ML-HSE06 + SOC gives InAs/Hg0.3125Cd0.6875Se on InAs(001) (remark: this method failed a lab check) a hole barrier from the first layer into the second of 0.49 eV.
ML-HSE predicts that FeV₂O₆ (Cm, no. 8) has an electronic permittivity of 5.41.
ML-r²SCAN predicts that La₂MoPd₃Ge₄ (P-4m2, no. 115) has a bulk modulus of 117 GPa.
ML-r2SCAN+rVV10 predicts that Fm-3m Au(111) on Pnma BaI2(001) (remark: this method failed a lab check) has a work of separation of 0.55 J/m².
ML-r2SCAN+rVV10 predicts that Y2CdSe4 (Imma) has a hole mass of 0.76 m_e.
ML-r2SCAN+rVV10 predicts that the (10-11) facet of Hf₇Mg₈Al₁₄Ni₃O₄₈ (R3, no. 146) has an ionization energy of 6.36 eV.
ML-r2SCAN+rVV10 predicts that R-3m Pt3Te4(0001) on Pmn21 Cu2HgSiS4(110) (remark: this method failed a lab check) has a work of separation of 0.37 J/m².
ML-HSE06 + SOC predicts that the InGaP (In content 62.5%)/HgCdS (Hg content 18.75%) heterojunction, (001) orientation, at the in-plane lattice constant of InP (remark: this method failed a lab check) has a hole barrier from the first layer into the second of 0.81 eV.
ML-HSE predicts that Mg₂ZnCdSe₂S₂ (R3m, no. 160) has an electronic permittivity of 4.79.
ML-r2SCAN+rVV10 gives CdBeCl₄ (R-3, no. 148) (temperature: 300) a mean lattice thermal conductivity with one isotope of each element at 300 K by the Boltzmann equation in r2SCAN of 1.06 W/(m K).
ML-r²SCAN gives Al2InTeP4N (C2/m) (temperature: 300) a mean lattice thermal conductivity with one isotope of each element at 300 K by the Boltzmann equation in r2SCAN of 12.0 W/(m K).
ML-r2SCAN with HSE06 band edges gives the GaN(0001)–Ni₂In₃ interface (remark: this method failed a lab check) an electron barrier of 0.80 eV.
ML-HSE predicts that Cs₂SrGeO₄ (P2₁/m, no. 11) has an estimated band gap of 5.09 eV.
ML-r2SCAN and r2SCAN+rVV10 predicts that SrHPO₃·H₂O (P2₁/c, no. 14) has a static permittivity of 6.45.
ML-r²SCAN gives a film of largely disordered LaMg on a-ZrO₂, with 4.5 interfacial O atoms per nm² (remark: a learned potential made the glass; this method failed a lab check) an effective work function of 3.44 eV.
ML-r2SCAN+rVV10 gives the (10-11) surface of CsBa2Au2Bi (P-3m1) a work function of 2.30 eV.
ML-HSE gives Y substituting for S in Cu₃VS₄ (P-43m, no. 215) (remark: further charges may be stable) a transition level above valence band (0/-1) of 1.47 eV.
ML-r2SCAN+rVV10 predicts that C₁₁H₈F₇N₂O₃PTe (Pc, no. 7) has an energy of formation of -0.83 eV/atom.
ML-r2SCAN+rVV10 predicts that a-La₀.₄₉Mg₀.₃₃K₀.₁₂Hf₀.₀₆O₁.₂₄₅ (remark: a learned potential made the glass) has a formation energy of -3.27 eV/atom.
an ML model of a learned potential predicts that amorphous germanium aluminum oxynitride (Al/(Ge+Al) = 0.2, N/(N+O) = 0.3) has a density of 3.69 g/cm³.
ML-HSE gives the (110) surface of Mg2TiO4 (Pnma) (from the bulk band edges) an ionization energy of 8.80 eV.
ML-r2SCAN+rVV10 predicts that amorphous silicon calcium oxynitride (Ca/(Si+Ca) = 0.3, N/(N+O) = 0.7) (remark: a learned potential made the glass) has a Young's modulus of 143 GPa.
ML-HSE gives W on Nb's site in SnNb2O6 (C2/c) (remark: further charges may be stable) a transition level above valence band (+1/0) of 1.91 eV.
ML-HSE06 + SOC gives the In₀.₅Ga₀.₅As₀.₅P₀.₅/In₀.₅Al₀.₂₅Ga₀.₂₅As heterojunction, (001) orientation, at the in-plane lattice constant of GaAs (remark: this method failed a lab check) an electron barrier from the first layer into the second of -0.04 eV.